Rough figures, taken from calculations and perturbed at random

Si on the Hf site beside a F_O substitution in monoclinic HfO2 (P21/c) was studied in approximate HSE06, where its charge-neutral pair binding energy equals 0.94 eV.

Within approximate HSE06, a complex of B replacing a Si atom and B on the Si site in 3C-SiC is found to have a complex binding energy for total charge -1 of 0.67 eV.

Substitutional Ga on the Si sublattice beside C substituting for O in α-quartz SiO2 (P3221) was studied in approximate HSE06 (remark: C_O–Ga_Si(+1) has rearranged away from the named sites; C_O–Ga_Si can rearrange into a lower defect), where its fixed-charge binding energy for C_O(+2) + Ga_Si(-1) → C_O–Ga_Si(+1) equals 4.24 eV.

Within approximate HSE06, Al-site La with an adjacent Al vacancy, q = -3 in AlN (P63mc) (wurtzite) is found to have a kinetic barrier to long-range diffusion (within the (0 0 1) plane) of 3.42 eV.

Within approximate r2SCAN, mobile interstitial S, q = +2 in ZnO (P63mc) (wurtzite) is found to have a kinetic barrier to long-range diffusion (within the (0 0 1) plane) of 1.11 eV.

N on P's site next to a vacancy of P in cubic InP (F-43m) was studied in approximate HSE06, where its binding energy of the complex formed via N_P(0) + v_P(+1) → N_P–v_P(+1) equals -0.04 eV.

An O atom at an interstitial site beside Ga substituting for In in bixbyite In2O3 (Ia-3) was studied in approximate HSE06, where its ε(+2/+1) above the valence band maximum equals 0.15 eV.

The nearest-neighbour configuration of H at an interstitial site and F substituting for O in hafnon, HfSiO4 was studied in approximate HSE06 (remark: the host may rearrange around F_O–H_i(-2); some electrons of F_O–H_i(-4) may be the host's own), where its -2/-4 thermodynamic level (from VBM) equals 6.37 eV.

Within approximate r2SCAN, chlorine migration by the vacancy mechanism in GeO2 (P42/mnm) (rutile, on O's site, paired with a vacancy of O, charge +3) (remark: The guest and the vacancy have formal charges of one sign, so they may repel, and be kept together only by the definition) is found to have a kinetic barrier to long-range diffusion (in all three dimensions) of 1.91 eV.

The 1NN complex of the N-on-O substitution with substitutional F on the O site in θ-Al2O3 was studied in approximate HSE06, where its position of the 0/-2 level above the VBM equals 6.72 eV.

Chlorine on the sulfur site paired with fluorine replacing a sulfur atom in 2H-MoS2 (P63/mmc) was studied in approximate HSE06 (remark: Cl_S–F_S(+2) has its parts in two layers), where its +2/+1 transition level relative to the CBM (downward) equals 1.21 eV.

Within approximate HSE06, the nearest-neighbour pair of Ga substituting for Hf and N occupying one O site in HfZrO4 (Pc) (an ordered alloy) is found to have a fixed-charge binding energy for Ga_Hf(-1) + N_O(+2) → Ga_Hf–N_O(+1) of 1.38 eV.

Vacancy-assisted diffusion of substitutional vanadium on titanium sites in rock-salt TiC was studied in approximate DFT (r2SCAN) (remark: The search reached its limit of time before it had tried every likely hop, so a lower path is likelier than usual; The C atoms round a vacancy of Ti can bond to each other in many ways, of which a search meets only some), where its migration barrier (in all three dimensions) equals 4.68 eV.

Be at a Ga site next to a Hf_Ga substitution in β-Ga2O3 (C2/m) was studied in approximate HSE06, where its binding energy (attraction positive) for Be_Ga(-1) + Hf_Ga(+1) → Be_Ga–Hf_Ga(0) equals 0.49 eV.

A single Ti atom replacing Mg immediately neighbouring Na occupying one Mg site in rock-salt MgO was studied in approximate HSE06, where its pair binding energy for a Fermi level at the conduction band's bottom equals 0.33 eV.

H_int in charge state -1 in Ge (Fd-3m) (diamond-cubic) was studied in approximate HSE06, where its activation energy for migration (in all three dimensions) equals 0.54 eV.